Machine-learning estimates, not calculations

At the ML-DFT-HSE06 level, a substitutional arsenic impurity at the hafnium site adjacent to a substitutional molybdenum impurity at the hafnium site in polar orthorhombic HfO2 (Pca21, no. 29) shows a complex binding energy ((As_Hf–Mo_Hf)^• from As_Hf^• + Mo_Hf^×, isolated defects minus complex) of 0.22 eV.